ML estimates for possibly hypothetical materials (not simulated directly)

zinc cyanamide (ZnCN2) (space group I-42d, #122), point defect Cr_Zn | ML-r²SCAN with HSE06 band edges (remark: further charges may be stable) | (+/0) defect level above the top of the valence band: 2.1 eV
calcium magnesium telluride (CaMg3Te4) (space group F222, #22), point defect Y_Te | ML-DD-RSH-CAM (remark: further charges may be stable) | (+/0) defect level above the top of the valence band: 2.3 eV
MgCd2Se2S (space group Cmc21, #36), point defect In_Cd | ML-hybrid DFT (HSE06) (remark: further charges may be stable) | (+/0) defect level above the top of the valence band: 2.5 eV
BaB2Se4 (space group Cccm, #66), point defect H_i | ML-hybrid DFT (HSE06) (remark: further charges may be stable) | (+/0) defect level above the top of the valence band: 1.2 eV
BaMgBe2S4 (space group P-1), Er on Ba's site | ML-r²SCAN with HSE06 band edges (remark: further charges may be stable; 4f levels left out) | (+/0) defect level above the top of the valence band: 3.1 eV
magnesium titanium oxide (Mg6TiO8) (space group Fm-3m, #225), point defect H_i | ML-r²SCAN with HSE06 band edges (remark: further charges may be stable) | (+/0) defect level above the top of the valence band: 4.4 eV
GeSiS4 (space group I-4, #82), point defect S_Ge | ML-hybrid DFT (HSE06) (remark: further charges may be stable) | (+/0) defect level above the top of the valence band: 1.2 eV
FrSbH2Cl8 (space group P-1, #2), point defect Sb_i | ML-hybrid DFT (HSE06) (remark: further charges may be stable) | (+/0) defect level above the top of the valence band: 2.1 eV
aluminium tantalate (AlTaO4) (space group C2/m, #12), point defect Cl_O | ML-r²SCAN with HSE06 band edges (remark: further charges may be stable) | (+/0) defect level above the top of the valence band: 4.7 eV
InAl2As3 (space group Cc), Si on Al's site | ML-hybrid DFT (HSE06) (remark: further charges may be stable) | (+/0) defect level above the top of the valence band: 2.0 eV
intermetallic ScAuSn (space group F-43m, #216), point defect Sb_Sn | ML-r²SCAN with HSE06 band edges (remark: further charges may be stable) | (+/0) defect level above the top of the valence band: 0.3 eV
Ba3SrZn2W2O12 (space group R3m, #160), point defect La_Sr | ML-r²SCAN with HSE06 band edges (remark: further charges may be stable) | (+/0) defect level above the top of the valence band: 3.9 eV